# Approximate values from a learned model for materials that may not exist (not calculations)

Formula	Functional	Remark	Valence band discontinuity ΔEv (positive if higher in β-In0.5Ga1.5O3) [eV]
β-(In0.25Ga0.75)2O3/β-Al0.25In0.25Ga1.5O3 heterojunction grown on β-Ga2O3(001)	an ML model of a dielectric-dependent hybrid with spin–orbit coupling	this method failed a lab check	0.10